Estimates for ideal, clean interfaces

When a tetragonal Ta2Si(101)/tetragonal TiAl3(101) junction is calculated with ML-predicted r²SCAN+rVV10, the work of separation (WoS) is 3.8 J/m².
When a TaN(10-11) (P-62m)/tetragonal Ta2B(211) junction is calculated with ML-predicted r²SCAN+rVV10, the work of separation (WoS) is 4.2 J/m².
We ran ML-predicted r²SCAN+rVV10 on CuPd(110) on TiSi-ended Ti5Si3(10−11) (Mn5Si3 structure) (remark: this method has passed no lab check, and failed one on pairs that react) and found that its interfacial cleavage energy is 3.8 J/m².
When a MAX-phase Ti2AlN(0001)/cubic GaAs(111)B junction is calculated with ML-predicted r²SCAN+rVV10 (remark: this method failed a lab check: work of separation), the work of separation (WoS) is 3.7 J/m².
We ran ML-predicted r²SCAN+rVV10 on a tetragonal CuInS2(110)/rhombohedral BiFeO3(11-20) junction and found that its work of separation (WoS) is 1.3 J/m².
When an orthorhombic Pd3S(001)/cubic MgAg(110) junction is calculated with ML-predicted r²SCAN+rVV10, the work of separation (WoS) is 2.5 J/m².
When a hexagonal Ti(0001)/cubic Ge(100) junction is calculated with ML-predicted r²SCAN+rVV10 (remark: this method failed a lab check: work of separation), the work of separation (WoS) is 3 J/m².
When P63/mmc Er(0001) on R-3m Bi(01-12) is calculated with ML-predicted r²SCAN+rVV10, the work of separation (WoS) is 2.3 J/m².
We ran ML-predicted r²SCAN+rVV10 on a trigonal SnS2(0001)/zircon-type CaCrO4(100) junction and found that its work of separation (WoS) is 0.3 J/m².
We ran ML-predicted r²SCAN+rVV10 on a scheelite-type ZrGeO4(001)/trigonal Nd2O2S(0001) junction and found that its work of separation (WoS) is 1.5 J/m².
We ran ML-predicted r²SCAN+rVV10 on Pm-3m FeCo(110) on I-42d CuBSe2(110) (remark: this method failed a lab check: work of separation) and found that its work of separation (WoS) is 2 J/m².
When Pmmn CuTe(001) on P63/mmc TaS2(0001) is calculated with ML-predicted r²SCAN+rVV10, the work of separation (WoS) is 0.3 J/m².